- HPdO2 [I41/amd]: ML-r2SCAN+U estimated E_gap 0.00 eV